Machine-learning estimates, not calculations

{"formula": "Fm-3m Pt(111) on P6/mmm LaGa2(10-12)", "xc": "ML-r²SCAN+rVV10", "separation work [J/m²]": 3.61}